A fitted model's guesses for materials that may not exist (not calculations).

* BiSbO3 [P21/c]: ML-r²SCAN static ε_r 19.9
* FeSbO4 [I41md]: ML-r2SCAN+U, with HSE06's ε∞ static ε_r 15.0